Rough figures, taken from calculations and perturbed at random.

Next is Al- or Ga-site Be at the Al0.25Ga0.75N-on-GaN(0001) interface (2.85×10¹⁴ atoms/cm²), where approximate r²SCAN puts the energy to transfer the dopant from the Al0.25Ga0.75N interior to the interface at about 0.04 eV.
In the case of substitutional C on the Ge site at the GaAs/Ge(001) interface (0.78×10¹⁴ atoms/cm²), the ΔE_seg (bulk Ge → interface) from approximate r²SCAN is about -0.40 eV.
As for a substitutional Sb impurity (Ge or Si site) at the Ge-on-Si(110) interface (1.59×10¹⁴ atoms/cm²), the ΔE_seg (bulk Ge → interface) with approximate r²SCAN comes out at 0.03 eV.
Checked the approximate r²SCAN ΔE_seg (bulk Si → interface) for interstitial F at the GaP/Si(001) interface (0.84×10¹⁴ atoms/cm²) and got about -0.39 eV.
The approximate r²SCAN functional places the energy to transfer the dopant from the In0.5Al0.5P interior to the interface for an interstitial copper atom at the interface of In0.5Al0.5P grown on (001)-oriented In0.5Ga0.5P (1.55×10¹⁴ atoms/cm²) at about -0.05 eV.
Within approximate HSE06, the energy to transfer the dopant from the InP interior to the interface for Ga- or In-site B at the In0.5Ga0.5As-on-InP(001) interface (1.43×10¹⁴ atoms/cm²) comes to -0.10 eV.
Using approximate r²SCAN, we find that the energy to transfer the dopant from the In0.25Ga0.75N interior to the interface for Ga- or In-site Sn at the In0.25Ga0.75N-on-GaN(0001) interface (0.95×10¹⁴ atoms/cm²) is -0.07 eV.
Approximate HSE06 ΔE_seg (bulk Ge → interface) for O in an interfacial interstitial site of the Ge-on-Si(001) heterostructure (1.69×10¹⁴ atoms/cm²) (remark: a nearly equal site gives another shift): -1.66 eV.
Using approximate r²SCAN, we find that the energy to transfer the dopant from the Al0.5Ga0.5As interior to the interface for an interstitial hydrogen atom at the interface of Al0.5Ga0.5As grown on (001)-oriented GaAs (1.56×10¹⁴ atoms/cm²) is 0.05 eV.
Approximate HSE06 | interfacial As-site Sb in the Al0.25Ga0.75As/GaAs(001) heterostructure (1.56×10¹⁴ atoms/cm²) | energy to transfer the dopant from the GaAs interior to the interface | about -0.04 eV
Entry for substitutional Sn on Ge or Si sites at the Si0.5Ge0.5/Si(001) interface (1.69×10¹⁴ atoms/cm²) (remark: the alloy is an ordered stand-in): approximate r²SCAN ΔE_seg (bulk Si → interface) = about -0.03 eV.
The predicted energy to transfer the dopant from the Si0.5Ge0.5 interior to the interface for substitutional Be on Ge or Si sites at the Si0.5Ge0.5/Si(111) interface (1.95×10¹⁴ atoms/cm²) (remark: the alloy is an ordered stand-in), using approximate r²SCAN, is 0.03 eV.
